# Neural-network predictions (not simulated directly)

- CsRb2Mg3As3 (Amm2): ML-r²SCAN+rVV10 hole effective mass 0.91 m0
- Ga6Al5O18 (R-3m), neutral vacant O site, in the oxygen-rich limit: ML-r2SCAN defect formation energy -0.31 eV
- Ca(001)–Y2SiO5(001) interface: ML-r²SCAN+rVV10 with HSE06 band edges E_c − E_F at the interface 1.63 eV
- MgRaO2 (C2/c): ML-r2SCAN (remark: without LO-TO splitting) maximum zone-center phonon frequency (no LO-TO splitting) 637 cm⁻¹
- Tc3Ir in contact with a-SiO2: ML-r2SCAN (remark: a learned potential made the glass) W_sep (unrelaxed) 1.20 J/m^2
- Cr8Hf7WF48 (I4/mmm): ML-r²SCAN+U hole effective mass 11.7 m0
- (0001) Tm2OsTe surface (P63/mmc): ML-r2SCAN work function 4.69 eV
- indium-arsenic amorphous alloy (66 at.% In and 34 at.% As): ML-r2SCAN (remark: a learned potential made the glass) static relative permittivity 26.8